Estimates, from a fitted model

# ML-estimated longitudinal wave velocity [km/s]; ML-estimated total thermal conductivity [W/m·K]; ML-estimated average atomic volume [Å³]; ML-estimated melting point [K]
ZnSiNi2Sb2 is 4.70, 31.5, 17.13, 1134
AsSi2 is 5.7, 25.9, 20.5, 1315
Ba3WBr6Cl6 is 2.65, 0.52, 31.0, 794
Ag2Ga0.01Si0.99Se3 is 3.28, 0.215, 24.0, 947
Si3Mg3Al2S12 is 6.3, 1.66, 19.35, 1246
CdSiSb2 is 3.97, 4.68, 29.2, 824
Ni0.98Co0.02 [Fm-3m] is 5.9, 154, 10.94, 1712
RbPr2AgS4 [Cmcm] is 4.09, 1.25, 26.2, 1482
NdPtSb is 3.99, 2.11, 24.0, 1859
YGePt is 4.49, 15.2, 19.09, 1950
EuSi3 is 5.3, 9.6, 18.67, 1359
CaTbB2 is 5.4, 17.1, 18.62, 1709
Ca0.92Ni4Sb8.7Sn3.3 is 4.26, 13.3, 22.7, 1052
MgZrSb2Pd2 is 4.55, 2.49, 20.4, 1410
BaCa6Sb8SrZn4 is 3.93, 1.03, 29.1, 1373
Ce0.99La0.01Sc0.88Sb is 4.05, 2.89, 28.1, 2013
Ge2BS is 4.86, 24.0, 18.13, 1060
Fe0.02Au0.98 is 3.20, 167, 16.94, 1266
Hg0.97Pb0.03Cl is 2.16, 0.473, 27.4, 527
LaGa3Au is 3.98, 28.6, 20.3, 1312
ZnZrMn2Sb2 is 4.44, 6.5, 19.03, 1311
RuO1.9S0.1 is 7.2, 9.6, 10.40, 1628
elemental fluorine (F) is 2.49, 2.33, 15.15, 78.0
EuFe1.98Co0.02As2 is 3.81, 3.03, 18.46, 1412
Pr2NbCuS5 [Ima2] is 4.97, 1.59, 20.2, 1641
Na8Hg15.33Ag2.67Sb28 is 2.76, 6.5, 28.0, 639
SrEr2Si3O10 is 6.1, 2.11, 12.85, 1895
Nb0.99Ta0.01 is 4.92, 47.8, 18.14, 2733
Cs0.92Rb0.08GaS2 is 3.18, 1.20, 29.6, 1173
Pt0.2Cu0.8 is 4.45, 151, 12.46, 1289
SmRe2 [Fd-3m] is 4.08, 11.3, 18.99, 2369